Estimates only: a machine-learned model predicted what each named method would give, and no value below is a calculation or measurement. Some random noise has been added.

Here the interface segregation energy (lowest-energy interface site minus semiconductor bulk site) for interstitial Li at the interface of Ba on Si(001) (remark: an idealized interface) is given by estimated r2SCAN as 0.2 eV.
Based on estimated HSE06, the association energy (positive means attraction) for neutral pair from neutral constituents for a defect pair of a missing Cd atom and a P-for-Cd substitution (V_Cd–P_Cd) in zincblende CdTe (No. 216) is estimated at 1.70 eV.
When a vacancy with four Bi on neighbouring lattice sites in Si (remark: all defects neutral) is treated with estimated HSE06, the overall binding energy is 7.16 eV.
In the case of the sodium–molybdenum complex (Na_i–Mo_i) in A-La2O3, the E_bind (energy released on pairing) for neutral pair from neutral constituents from estimated HSE06 is 1.44 eV.
Estimated r2SCAN | the Ru(0001)/rock salt-type NbC(001) interface after the addition of 2.9e14 S atoms per square centimetre (remark: not checked against measurements) | separation energy per unit area (after relaxation, impurity kept on the side that minimizes the energy) | about 1.26 J m-2
As for the Au (fcc)/Ge(110) interface with a single In atom replacing Ge (remark: an idealized interface), the bulk-to-interface transfer energy (dopant energy at the best interface site minus that in the semiconductor) with estimated r2SCAN comes out at about -1.2 eV.
Checked the estimated r²SCAN+rVV10 separation energy per unit area (after relaxation, impurity kept on the side that minimizes the energy) for the interface between Mg(0001) and ζ-Fe2N-type Mo2C(111) containing O impurities at 8.2e14 cm⁻² (remark: this method has passed no lab check, and failed one on pairs that react) and got 1.81 J m-2.
